Predictions of a model fitted to DFT for known or invented materials (not calculations).

When amorphous (SiO₂)₀.₆₄(MgO)₀.₁₅(CaO)₀.₁₁(ZrO₂)₀.₁ is calculated with ML-r²SCAN with HSE06's shift (remark: a learned potential made the glass; this method failed a lab check), the predicted Tauc gap is 5.96 eV.